Estimates from a network trained on simulations for possibly hypothetical materials (not simulated directly):

## Sc2AlF9 (space group P-3m1)
ML-hybrid DFT (HSE06) results
estimated bandgap: 9.00 eV

## tetragonal La₃AuO₄ (space group P4/mmm, no. 123), for T = 300 K
ML-DFT (r2SCAN) results
isotopically pure κph: 4.9 W m⁻¹ K⁻¹